Surrogate-model predictions

Within estimated HSE06, the 1NN complex of Sn at a site normally held by Ge with a single Zr atom replacing Ge in germanium is found to have a pair binding energy at total charge 0 of -0.01 eV. The nearest-neighbour pair of the Be-on-Si substitution and Au substituting for Si in 4H-SiC was studied in ML-predicted HSE06, where its Fermi-level-dependent binding energy at mid-gap equals -0.21 eV.